Predictions of a model fitted to DFT for known or invented materials (not simulated directly)

When Sr$_2$Rh$_4$CuGe$_3$ (space group P$\bar{4}$m2) is calculated with ML-DFT-r2SCAN, the bulk-to-shear modulus ratio is 2.74.

We ran ML-DFT-r2SCAN on BaMgO$_2$ (space group P4/nmm) and found that its binding energy of the hole polaron is 262 meV.

When CaYFeTaO$_6$ (space group Pc) is calculated with ML-r²SCAN+U, the shear wave velocity is 3.21 km/s.

We ran ML-DFT-r2SCAN on CaMgInSn2IrPt (space group P4mm) and found that its percentage of solar radiation absorbed by an opaque slab is 42.2 %.

We ran ML-HSE06 + spin-orbit coupling on Ga$_{0.875}$Al$_{0.125}$As/AlP$_{0.5625}$As$_{0.4375}$ grown on InP(001) and found that its predicted band gap E$_g$ of Al$_{0.125}$Ga$_{0.875}$As is 0.81 eV.

We ran ML-DFT-r2SCAN on BaZnN$_{14}$ (space group Pnma) and found that its hole density-of-states effective mass is 9.2 m0.

When Y$_{28}$Ti$_9$V$_3$ (space group P6$_3$mc) is calculated with ML-DFT-r2SCAN, the bulk resistivity × electron mean free path is 58.0 ×10⁻¹⁶ Ω m².

When AsTiSeBr6 (space group P-31c) is calculated with ML-DFT-r2SCAN, the κ$_{min}$ is 0.318 W/(m K).